Crystal; Theory; Remark; Result
glassy Ta–Mg–Si–O–N (15 at.% Ta, 13.8 at.% Mg, 10.7 at.% Si, 36.3 at.% O and 24.2 at.% N); ML-DFT-HSE06; a learned potential made the glass; predicted gap with tail states 3.5 eV
glassy La–Te–O–N (24.4 at.% La, 15 at.% Te, 48.5 at.% O and 12.1 at.% N); ML-DFT-HSE06; a learned potential made the glass; predicted gap with tail states 3.3 eV
amorphous As63Ti37 oxide; ML-DFT-HSE06; a learned potential made the glass; predicted gap with tail states 4.3 eV
glassy Si–Al–O (25.5 at.% Si, 9.4 at.% Al and 65.1 at.% O); ML-DFT-HSE06; a learned potential made the glass; predicted gap with tail states 6.0 eV
amorphous Ge34Te43Se23; ML-DFT-HSE06; a learned potential made the glass; predicted gap without tail states 1.4 eV
glassy Si–Al–Sc–Y–O–N (17.5 at.% Si, 11.2 at.% Al, 4.8 at.% Sc, 3.7 at.% Y, 59 at.% O and 3.8 at.% N); ML-DFT-r2SCAN; a learned potential made the glass; predicted gap with tail states 3.9 eV
glassy AsSbSe (atomic ratio As:Sb:Se = 9:11:80); ML-r2SCAN+D3; a learned potential made the glass; predicted gap without tail states 1.3 eV
glassy GeAsTe (atomic ratio Ge:As:Te = 19:31:50); ML-DFT-HSE06; a learned potential made the glass; predicted gap without tail states 1.4 eV
amorphous As11Ge7Te82; ML-DFT-HSE06; a learned potential made the glass; predicted gap without tail states 1.2 eV
amorphous Si78Zr22 oxide; ML-DFT-r2SCAN; a learned potential made the glass; predicted gap with tail states 4.5 eV
glassy Al–Ti–Si–O (15.4 at.% Al, 12.6 at.% Ti, 7.9 at.% Si and 64.1 at.% O); ML-DFT-r2SCAN; a learned potential made the glass; predicted gap with tail states 3.0 eV
glassy GeTeS8; ML-r2SCAN+D3; a learned potential made the glass; predicted gap without tail states 2.0 eV